{"formula": "Y2O3", "sg": "Pnma", "case": "(100) surface", "xc": "ML-r²SCAN+rVV10", "ionization energy [eV]": 6.41}
{"formula": "Ga2O7Si2(010)", "sg": "P-1, No. 2", "xc": "ML-r2SCAN", "ionization energy [eV]": 8.09}
{"formula": "potassium lithium niobium sulfide (KLi2NbS4)", "sg": "I-42m, No. 121", "case": "(100) surface", "xc": "ML-r2SCAN", "ionization energy [eV]": 6.62}
{"formula": "barium praseodymium cobalt sulfide (BaPr2CoS5)", "sg": "I4/mcm, No. 140", "case": "(101) surface", "xc": "ML-r²SCAN+rVV10", "remark": "4f levels left out", "ionization energy [eV]": 5.15}